According to ML-r2SCAN+rVV10, amorphous Sr70Ti30 oxynitride with 33% N (remark: a learned potential made the glass) has a dens. of 4.26 g/cm3.